# Predictions of a model fitted to DFT

1. C8H20N6O4Se2 (space group P-1, no. 2): ML-r2SCAN+rVV10 CBM effective mass 5 m₀
2. silver hexafluorotantalate (AgTaF6) (space group P-3, no. 147): ML-r2SCAN meta-GGA CBM effective mass 6 m₀